Properties predicted by machine learning for possibly hypothetical materials

compound, symmetry, system, method, result
Ca9Y3Co4O24, "P1, No. 1", -, ML-r2SCAN+U, elastic constant C44 57.3 GPa
Mn2CoN2, I4/mmm, -, ML-r2SCAN, "abs. cross section per particle volume (small sphere in water, 700–1350 nm) 5.60 μm²/μm³"
La4PtSi3, "Pmm2, No. 25", -, ML-r2SCAN, net magnetic moment μ 0.011 Bohr magnetons per atom
AlWO4, "P21/c, No. 14", -, ML-r2SCAN+U shifted to the HSE06 gap, long-wavelength birefringence 0.182
V4AuGeC2, "P-6m2, No. 187", -, ML-r2SCAN, average interband ε₂ between 800 and 2500 nm 48.9
Zr2Co2GaBi, "I-42d, No. 122", -, ML-r2SCAN shifted to the HSE06 gap, Δn(589 nm) 0.125
NaLaFe2Ir2, P63/mcm, -, ML-r2SCAN, mean-field ordering temperature 790 K
LuTaO4, P2/c, -, ML-r2SCAN shifted to the HSE06 gap, refractive index at a wavelength of 589 nm 2.09
RaCaMgP2, "Cmc21, No. 36", -, ML-r2SCAN+rVV10 and r2SCAN, elastic constant C66 43.2 GPa
SrPaO2N, "I4/mcm, No. 140", -, ML-r2SCAN, energy of formation including the spin-orbit interaction -3.03 eV per atom
Mg2BiTe2RhO10, "C2, No. 5", -, ML-r2SCAN shifted to the HSE06 gap with spin–orbit coupling, Abbe number 12.4
Ba2MnZnCr2F14, "C2/c, No. 15", at 300 K, ML-r2SCAN+U, coherences' conductivity κ_C as a percentage of total lattice thermal conductivity 34.3
Cs2LiScBr6, "R-3m, No. 166", -, ML-r2SCAN+rVV10 shifted to the HSE06 gap, Δn(589 nm) 0.0073
Sr3Ga2Ge2, "C2/m, No. 12", -, ML-r2SCAN, elastic constant C44 34.2 GPa
Y2CrCoGe2C, "Cm, No. 8", -, ML-r2SCAN, mean-field ordering temperature 563 K
MgB12C2, "C2/c, No. 15", -, ML-r2SCAN, electron DOS effective mass 0.96 m_0